Surrogate-model predictions

formula	theory	remark	work of separation W$_{sep}$ [J/m^2]
CoSi$_2$(111) [Fm$\bar{3}$m]/TiAl$_3$(112) [I4/mmm]	ML-estimated r2SCAN+rVV10	-	2.8
P63/mcm Ti5Si3(0001) on Pm-3m K3OI(100)	ML-estimated r2SCAN+rVV10	this method failed a lab check: work of separation	1.9
Ba$_3$V$_2$O$_8$(01$\bar{1}$2) [R$\bar{3}$m]/Na$_2$PtO$_2$(010) [Immm]	ML-estimated r2SCAN+rVV10	-	0.7
P63/mmc Hf(10-11) on P63/mmc NbSe2(0001)	ML-estimated r2SCAN+rVV10	-	3
Hf$_2$Si(001) [I4/mcm]/MoB(001) [I4$_1$/amd]	ML-estimated r2SCAN+rVV10	-	4.6
W(110) [Im$\bar{3}$m]/Pd$_3$Te$_2$(010) [Cmcm]	ML-estimated r2SCAN+rVV10	-	3.2
Zn(0001) on Mo2B(101) (CuAl2 structure)	ML-estimated r2SCAN+rVV10	this method has passed no lab check, and failed one on pairs that react	3.1
R-3c Al2O3(0001) on P63mc CuI(10-10)	ML-estimated r2SCAN+rVV10	-	0.6
Al$_3$Sc(111) on a MgWO$_4$(010) substrate	ML-estimated r2SCAN+rVV10	this method failed a lab check: a work of adhesion's change between two substrates	0.7
Pm-3n Cr3Si(110) on Fm-3m SrS(100)	ML-estimated r2SCAN+rVV10	this method failed a lab check: work of separation	1.6
LaOF(100) [P4/nmm]/Ba$_3$Nb$_2$O$_8$(01$\bar{1}$2) [R$\bar{3}$m]	ML-estimated r2SCAN+rVV10	-	1.1
HfMo$_2$(111) [Fd$\bar{3}$m]/Sb$_2$TeSe$_2$(0001) [R3m]	ML-estimated r2SCAN+rVV10	this method failed a lab check: work of separation	3.1